Output of a DFT surrogate for real and hypothetical materials

Q: What does ML-DFT (r2SCAN) give for Y2FePd6 (Pbam)?
A: The bulk elastic modulus is 135 GPa.

Q: What does ML-r²SCAN+rVV10 give for a film of Sr(001) on litharge-structured SnO(001) (remark: this method failed a lab check)?
A: The ideal work of separation is 0.5 J m⁻².